These calculated values have been blurred a little, so none is exact

| Formula | Space group | System | Method | Remark | Result |
|---|---|---|---|---|---|
| monoclinic ZrO2 | P21/c | Ta on Zr's site next to Y on Zr's site | approximate HSE06 | - | Eb for Ta_{Zr}[+] + Y_{Zr}[0] -> (Ta_{Zr}-Y_{Zr})[+] (positive means attraction) -0.24 eV |
| monoclinic hafnium(IV) oxide | No. 14 | Ca–S defect pair (Ca_{Hf}–S_{O}) | approximate HSE06 | - | Eb for EF at the CBM (positive means attraction) 0.21 eV |
| β-gallium sesquioxide | - | migration of the Li interstitial, singly positive | approximate HSE06 | - | [0 1 0] migration barrier 0.17 eV |
| AlN (aluminium nitride) | - | Y–vacancy defect pair (Y_{Al}–V_{N}) | approximate HSE06 | - | Eb for Y_{Al}[0] + V_{N}[2+] -> (Y_{Al}-V_{N})[2+] (positive means attraction) 1.23 eV |
| alpha-Al2O3 | R-3c | Ca on Al's site next to a vacancy of Al | approximate HSE06 | Ca_Al–v_Al(0) can rearrange into a lower defect; Ca_Al–v_Al can rearrange into a lower defect; v_Al can rearrange into a lower defect | Eb for neutral pair from neutral constituents (positive means attraction) 1.78 eV |
| alpha-quartz silicon(IV) oxide | - | B–Sn defect pair (B_{Si}–Sn_{Si}) | approximate HSE06 | the host may rearrange around B_Si–Sn_Si(+1) | Eb for B_{Si}[+] + Sn_{Si}[0] -> (B_{Si}-Sn_{Si})[+] (positive means attraction) 0.49 eV |
| Si (elemental silicon) | - | Al–Cr defect pair (Al_{Si}–Cr_{i}) | approximate HSE06 | - | Eb for Al_{Si}[-] + Cr_{i}[+] + h⁺ -> (Al_{Si}-Cr_{i})[+] (positive means attraction) 0.66 eV |
| 3C-SiC | F-43m | Cl on C's site | approximate HSE06 | - | (3+/2+) CTL above the VBM 1.22 eV |
| HfZrO4 (hafnium zirconate) | No. 7 | C–Si defect pair (C_{O}–Si_{Hf}), an ordered alloy | approximate HSE06 | - | (2+/+) CTL above the VBM 3.27 eV |
| wurtzite beryllium monoxide | - | B–B defect pair (B_{Be}–B_{Be}) | approximate HSE06 | - | Eb for B_{Be}[-] + B_{Be}[-] -> (B_{Be}-B_{Be})[2-] (positive means attraction) 1.24 eV |
| GaN (gallium mononitride) | - | C–N defect pair (C_{Ga}–N_{i}) | approximate HSE06 | - | Eb for C_{Ga}[+] + N_{i}[0] -> (C_{Ga}-N_{i})[+] (positive means attraction) 2.44 eV |